Surrogate-model predictions

Task: estimate the ML-estimated HSE06 result for the first-neighbour pair formed by one Sn atom in place of a host Ga atom and As on the O sublattice in crystalline InGaZnO4, with Ga and Zn ordered in rows.
Answer: binding energy (positive if they attract) (As_O(+5) + Sn_Ga(+1) → As_O–Sn_Ga(+6)) -2.13 eV

Q: What does ML-predicted HSE06 give for S substituting for O directly beside one Al atom in place of a host Zn atom in wurtzite ZnO?
A: The binding energy for Al_Zn(+1) + S_O(0) → Al_Zn–S_O(+1) is -0.33 eV.

Task: estimate the ML-estimated HSE06 result for an antimony atom occupying a carbon site next to a chromium interstitial in 3C-SiC (space group F-43m).
Answer: charge-conserving binding energy for Sb_C(+1) + Cr_i(+1) → Sb_C–Cr_i(+2) -0.24 eV

Task: estimate the surrogate HSE06 result for a nearest-neighbor pair of interstitial copper and the indium vacancy in zinc-blende InP.
Answer: energy lowering upon pairing, v_In(-2) + Cu_i(+1) → v_In–Cu_i(-1) 1.47 eV